monolayer ZrNCl in contact with Re(0001) by ML-r2SCAN+rVV10 → energy per unit area to separate the interface into unrelaxed slabs 0.45 J/m²
monolayer BiOCl in contact with Ru(0001) by ML-r2SCAN+rVV10 → energy per unit area to separate the interface into unrelaxed slabs 0.58 J/m²
monolayer HfSe2 in contact with Hf(0001) by ML-r2SCAN+rVV10 → energy per unit area to separate the interface into unrelaxed slabs 1.97 J/m²
monolayer α-In2Se3 (tetrahedral In down) in contact with TiN(100) by ML-r2SCAN+rVV10 → energy per unit area to separate the interface into unrelaxed slabs 0.57 J/m²
monolayer HfSe2 in contact with Ru(10-10) by ML-r2SCAN+rVV10 → energy per unit area to separate the interface into unrelaxed slabs 1.51 J/m²
monolayer ZrSe3 in contact with Bi(0001) by ML-r2SCAN+rVV10 → energy per unit area to separate the interface into unrelaxed slabs 0.49 J/m²
monolayer WSSe (Se side down) on TaN(110) by ML-r2SCAN+rVV10 → energy per unit area to separate the interface into unrelaxed slabs 1.15 J/m²
monolayer Bi2Te3 in contact with VS2 by ML-r2SCAN+rVV10 → energy per unit area to separate the interface into unrelaxed slabs 0.29 J/m²
monolayer PdSe2 in contact with NbN(100) by ML-r2SCAN+rVV10 → energy per unit area to separate the interface into unrelaxed slabs 2.61 J/m²
monolayer MoSSe (Se side down) on VSe2 by ML-r2SCAN+rVV10 → energy per unit area to separate the interface into unrelaxed slabs 0.32 J/m²
monolayer antimonene in contact with Ta(111) by ML-r2SCAN+rVV10 → energy per unit area to separate the interface into unrelaxed slabs 5.26 J/m²
monolayer SnO on Pd(110) by ML-r2SCAN+rVV10 → energy per unit area to separate the interface into unrelaxed slabs 2.58 J/m²
monolayer WSSe (S side down) on Tl(10-10) by ML-r2SCAN+rVV10 → energy per unit area to separate the interface into unrelaxed slabs 0.41 J/m²
monolayer h-BN in contact with Tl(0001) by ML-r2SCAN+rVV10 → energy per unit area to separate the interface into unrelaxed slabs 0.28 J/m²
monolayer SnS on V(110) by ML-r2SCAN+rVV10 → energy per unit area to separate the interface into unrelaxed slabs 4.72 J/m²
monolayer HfSe2 in contact with ZrN(100) by ML-r2SCAN+rVV10 → energy per unit area to separate the interface into unrelaxed slabs 1.46 J/m²